an ML model of a dielectric-dependent hybrid + SOC predicts that a CaSnO3/CaSn0.75Hf0.25O3 heterostructure, (001) orientation, at the in-plane lattice constant of PrScO3 (remark: this method failed a lab check) has a band offset CBM(CaHf0.25Sn0.75O3) − CBM(CaSnO3) of 0.82 eV. an ML model of a dielectric-dependent hybrid + SOC gives β-AlGaO3/β-AlIn0.25Ga0.75O3 on β-Al0.5In0.25Ga1.25O3(−201) (remark: this method failed a lab check) a band offset CBM(β-AlIn0.25Ga0.75O3) − CBM(β-AlGaO3) of -0.16 eV. an ML model of a dielectric-dependent hybrid + SOC gives Ca0.5Pb0.5TiO3/KNbO3 on NaSbO3(001) (remark: this method failed a lab check) a band offset CBM(KNbO3) − CBM(Ca0.5Pb0.5TiO3) of -0.73 eV. an ML model of a dielectric-dependent hybrid + SOC gives a β-Ga1.75In0.25O3/β-Ga0.75Al1.25O3 heterostructure, (−201) orientation, at the in-plane lattice constant of β-Al1.25In0.5Ga0.25O3 (remark: this method failed a lab check) a band offset CBM(β-Al1.25Ga0.75O3) − CBM(β-In0.25Ga1.75O3) of 1.01 eV.